Surrogate-model predictions for materials that may not exist (not simulated directly).

lithium holmium telluride LiHoTe2 [R-3m], neutral point defect Va_{Ho}, Ho-rich by ML-r2SCAN => formation energy 6.47 eV